Surrogate-model predictions

Formula  Functional  Remark  Work of separation [J/m²]
Pm-3n Nb3Pt(110) on R-3m Ba3Nb2O8(0001)  surrogate r2SCAN+rVV10  this method failed a lab check: work of separation  1.27
Cmce CoGe2(110) on P4/mmm FePt(101)  surrogate r2SCAN+rVV10  -  3.11
CoSn2 (110) (I4/mcm) on PdTe2 (0001) (P-3m1)  surrogate r2SCAN+rVV10  -  1.17
Ta (110) (Im-3m) on KSmS2 (0001) (R-3m)  surrogate r2SCAN+rVV10  this method failed a lab check: work of separation  0.3
TiC (100) (Fm-3m) on AlB2 (10-11) (P6/mmm)  surrogate r2SCAN+rVV10  -  2.51
ZnO2H2 (001) (P2_12_12_1) on Ba2HfS4 (001) (I4/mmm)  surrogate r2SCAN+rVV10  -  1.27
Hf (0001) (P6_3/mmc) on CaSnO3 (010) (Pnma)  surrogate r2SCAN+rVV10  this method failed a lab check: work of separation  4.66
FePt (101) (P4/mmm) on Nb2AlC (10-10) (P6_3/mmc)  surrogate r2SCAN+rVV10  -  2.46
BaZnOS (011) (Cmcm) on Nd2O3 (01-11) (P-3m1)  surrogate r2SCAN+rVV10  -  0.97
Y4C5 (100) (Pbam) on LaRu2 (100) (Fd-3m)  surrogate r2SCAN+rVV10  -  2.31
Ti3AlN (110) (Pm-3m) on Sr2SnS4 (100) (Ama2)  surrogate r2SCAN+rVV10  this method failed a lab check: work of separation  1.8
HfIr3 (100) (Pm-3m) on BaAgP (10-10) (P6_3/mmc)  surrogate r2SCAN+rVV10  this method failed a lab check: work of separation  3.09